Estimates, from a fitted model

For each compound: ML-estimated thermal conductivity [W/mK]; ML-estimated Debye temperature [K]; ML-estimated heat of formation [eV/atom]; ML-estimated shear modulus μ [GPa]; ML-estimated Young's modulus [GPa]
SrSn2F6 [P-1] | 1.02 230 -2.95 16.2 39
Co3Ge2Te6 | 1.61 196 -0.19 20.3 54
Al2Ga16Te9As12 | 3.87 258 -0.48 30.7 76
La3Al5O12 | 6.8 576 -3.62 79 200
Mn2Si | 9.2 554 -0.33 96 250
LaSnI2N7Cl3 | 1.13 166 -0.49 8.4 21
RbNa2As | 1.08 221 -0.50 11.0 27
MnAl2GeSb2Se5 | 1.02 212 -0.62 17.1 43